The numbers that follow are not calculations or measurements: all are machine-learned estimates of what the specified method would give. Some random noise has been added.

The association energy (energy released on pairing, with all species neutral) for O at a site normally held by Se with a single Ru atom replacing Mo as its nearest neighbour in monolayer MoSe2, according to ML-HSE06, is -0.29 eV.
The table lists the ML-HSE06 pair binding energy for In0.5Ga0.5As, with In and Ga in alternate (001) planes (the real alloy is mostly random) with one Bi atom in place of a host As atom sitting right next to the Ga vacancy (remark: all defects neutral) as 0.77 eV.
The value we adopt for the ML-r2SCAN segregation energy per dopant atom of P on a host lattice site at the interface between NiGe and Ge(111) (remark: an idealized interface) is -1.6 eV.
The work of separation (relaxed, with the impurity staying on whichever surface gives the lower energy) obtained with ML-r2SCAN+rVV10 for Ag(111) in contact with molybdenum disilicide-type MoSi2(001) across an interface containing Si at a dose of 1.2e15 cm^-2 (remark: this method has passed no lab check, and failed one on pairs that react) is 1.72 J/m2.
We consider a complex of a single Ag adatom and an added Na atom on top of the layer at nearest-neighbour separation in monolayer WS2, for which the ML-HSE06 defect binding energy (pair and separate parts all uncharged, positive means bound) is about 1.1 eV.
The short answer is that the ML-HSE06 attachment energy (one extra neutral interstitial joining a neutral cluster, positive if bound) for the complex formed when one vanadium atom in an interstitial position joins a vacancy decorated with four Sn on adjacent substitutional sites in silicon is 1.6 eV.
Our ML-r2SCAN estimate of the solute segregation energy (energy with the dopant at its preferred interface site less that with it in the semiconductor) for TiPt3 on Si(001) with interstitial W at the interface (remark: an idealized interface) is -1.6 eV.
In the ML-HSE06 description of the nearest-neighbour configuration of Co on the Ge sublattice and one S atom in an interstitial position in Ge (Fd-3m), the neutral-state binding energy is 1.0 eV.
Here the interface segregation energy for substitutional N at an interface site in the Sc (hcp)/Si(001) stack (remark: an idealized interface) is given by ML-r2SCAN as -3.7 eV.
The ML-r2SCAN prediction for the segregation energy (minimum dopant energy over interface sites minus its energy within the semiconductor) of an interface between Sn and Si(110) containing an interstitial W atom (remark: an idealized interface) is -0.9 eV.
With the ML-r2SCAN functional, the interfacial segregation energy (energy at the preferred interface site, taking the semiconductor interior as zero) for an interface between Zr2Cu and Si(001) containing Bi substituting for Si (remark: an idealized interface) works out to -1.2 eV.
For the dopant segregation energy of Bi substituting for Si at the amorphous Ta0.6Si0.4O2.3/Si(001) interface (remark: an idealized interface; a learned potential made the glass), ML-r2SCAN yields -0.3 eV.
For the relaxed work of separation (cost per unit area of detaching the film, with the impurity on the more favourable face) of Pt(001) on Pd2Si(11-21) (Fe2P structure) with 4.7e14 Zr atoms per square centimetre trapped beneath the film (remark: not checked against measurements), ML-r2SCAN yields about 2.7 J/m2.
